Machine-learning estimates, not calculations

Q: What does ML-HSE give for vacancy-assisted diffusion of substitutional In on Hf sites in HfO2 (hafnium(IV) oxide) [P21/c, no. 14] (monoclinic, net charge -5)?
A: The migration barrier is 2.3 eV.

Task: estimate the ML-estimated r²SCAN result for vacancy-assisted diffusion of substitutional Ru on N sites in TaN (tantalum(III) nitride) [P-6m2, no. 187] (WC-type).
Answer: migration barrier 4.98 eV

Task: estimate the ML-predicted r²SCAN result for interstitial Bi diffusion in ZnTe (zinc telluride) (singly positive).
Answer: migration barrier 0.98 eV

Q: What does ML-r²SCAN give for interstitial F diffusion in GaP (gallium monophosphide) (singly positive)?
A: The migration barrier is 1.53 eV.